Estimates for ideal, clean interfaces

| Crystal | Method | Remark | Work of separation [J/m²] |
|---|---|---|---|
| molybdenum phosphide (10-11) on digallium pentatelluride (121) | ML-predicted r2SCAN+rVV10 | this method failed a lab check: work of separation | 1.72 |
| vanadium dihydride (111) on niobium diselenide (0001) | ML-predicted r2SCAN+rVV10 | - | 1.2 |
| I4/m Ti4O5(101) on C2/m SrBi2O4(100) | ML-predicted r2SCAN+rVV10 | this method failed a lab check: work of separation | 1.78 |
| interface between titanium(0001) and tugarinovite-type tungsten dioxide (111) | ML-predicted r2SCAN+rVV10 | this method has passed no lab check, and failed one on pairs that react | 4.1 |